According to ML-r2SCAN+rVV10 with HSE06 band edges, α-In2Se3 monolayer (octahedral In down)/Hf (0001) (remark: this method failed a lab check) has an electron barrier of 0.40 eV.
At the ML-r2SCAN+rVV10 with HSE06 band edges level, ZrSe3 monolayer/HfSiS (remark: this method failed a lab check) shows an electron barrier of 0.37 eV.
According to ML-r2SCAN+rVV10 with HSE06 band edges, BiOI monolayer/W (110) (remark: this method failed a lab check) has an electron barrier of -0.61 eV.
According to ML-r2SCAN+rVV10 with HSE06 band edges, Sb2Te3 monolayer/Fe (110) (remark: this method failed a lab check) has an electron barrier of -0.25 eV.